Machine-learning estimates, not calculations

cubic NaCl(110) on top of cubic Na2S(110) by estimated r²SCAN+rVV10 => work per unit area to separate the interface into two free surfaces 0.45 J/m²
orthorhombic NbB(001) on top of tetragonal Nd2O2Te(103) by estimated r²SCAN+rVV10 (remark: this method failed a lab check: work of separation) => work per unit area to separate the interface into two free surfaces 1.59 J/m²
Cu3Au(111) on a zircon-type ZrSiO4(100) substrate by estimated r²SCAN+rVV10 (remark: this method failed a lab check: a work of adhesion's change between two substrates) => reversible work per unit area to separate the interface into two free surfaces 0.81 J/m²
cubic LaZn(110) on top of hexagonal BaAgP(10-10) by estimated r²SCAN+rVV10 (remark: this method failed a lab check: work of separation) => work per unit area to separate the interface into two free surfaces 1.21 J/m²
trigonal MgCl2(0001) on top of hexagonal K3Bi(10-10) by estimated r²SCAN+rVV10 => work per unit area to separate the interface into two free surfaces 0.17 J/m²
orthorhombic Ir2Si(001) on top of hexagonal Pt2B(0001) by estimated r²SCAN+rVV10 => work per unit area to separate the interface into two free surfaces 3.6 J/m²
Pnma PtGe(011) on P63mc CdSe(10-10) by estimated r²SCAN+rVV10 (remark: this method failed a lab check: work of separation) => work per unit area to separate the interface into two free surfaces 0.75 J/m²
Fm-3m La(111) on P42/nmc HfO2(101) by estimated r²SCAN+rVV10 (remark: this method failed a lab check: work of separation) => work per unit area to separate the interface into two free surfaces 1.77 J/m²
trigonal Ta2N(0001) on top of rhombohedral AlF3(0001) by estimated r²SCAN+rVV10 (remark: this method failed a lab check: work of separation) => work per unit area to separate the interface into two free surfaces 1.52 J/m²
monoclinic As2Te3(201) on top of cubic TbN(100) by estimated r²SCAN+rVV10 => work per unit area to separate the interface into two free surfaces 0.57 J/m²
Ni(001) on a scheelite-type CaMoO4(112) substrate by estimated r²SCAN+rVV10 (remark: this method failed a lab check: a work of adhesion's change between two substrates) => reversible work per unit area to separate the interface into two free surfaces 1.18 J/m²
C2/m Pt3Si(11-1) on Pm-3m TmMg(110) by estimated r²SCAN+rVV10 => work per unit area to separate the interface into two free surfaces 4.11 J/m²
P63/mmc Os(10-10) on Pm-3m CsPbBr3(110) by estimated r²SCAN+rVV10 (remark: this method failed a lab check: work of separation) => work per unit area to separate the interface into two free surfaces 0.99 J/m²
Fm-3m Pb(111) on F-43m NbFeSb(110) by estimated r²SCAN+rVV10 (remark: this method failed a lab check: work of separation) => work per unit area to separate the interface into two free surfaces 1.63 J/m²
cubic ZrRh3(100) on top of monoclinic Ni3Sn4(001) by estimated r²SCAN+rVV10 => work per unit area to separate the interface into two free surfaces 4.3 J/m²
tetragonal NbAs(103) on top of rhombohedral NdAlO3(10-14) by estimated r²SCAN+rVV10 (remark: this method failed a lab check: work of separation) => work per unit area to separate the interface into two free surfaces 1.05 J/m²
cubic PrCd(110) on top of cubic ZnAl2O4(100) by estimated r²SCAN+rVV10 (remark: this method failed a lab check: work of separation) => work per unit area to separate the interface into two free surfaces 2.75 J/m²
tetragonal CoPt(100) on top of trigonal Te(10-10) by estimated r²SCAN+rVV10 (remark: this method failed a lab check: work of separation) => work per unit area to separate the interface into two free surfaces 2.17 J/m²
cubic VN(100) on top of tetragonal SmSF(001) by estimated r²SCAN+rVV10 (remark: this method failed a lab check: work of separation) => work per unit area to separate the interface into two free surfaces 0.86 J/m²
cubic TbMg(110) on top of hexagonal MnAs(10-10) by estimated r²SCAN+rVV10 => work per unit area to separate the interface into two free surfaces 2.07 J/m²
Pm-3m FeRh(110) on Pnma ScAlO3(100) by estimated r²SCAN+rVV10 (remark: this method failed a lab check: work of separation) => work per unit area to separate the interface into two free surfaces 1.85 J/m²
hexagonal PtSb(10-10) on top of tetragonal AlInP2(001) [zincblende (100)] by estimated r²SCAN+rVV10 (remark: this method failed a lab check: work of separation) => work per unit area to separate the interface into two free surfaces 1.27 J/m²
TiAl(101) on a Ta-terminated TaN(0001) (tungsten carbide type) substrate by estimated r²SCAN+rVV10 (remark: this method has passed no lab check, and failed one on pairs that react) => reversible work per unit area to separate the interface into two free surfaces 4.72 J/m²
monoclinic NbTe2(20-1) on top of hexagonal Zn(10-10) by estimated r²SCAN+rVV10 => work per unit area to separate the interface into two free surfaces 0.55 J/m²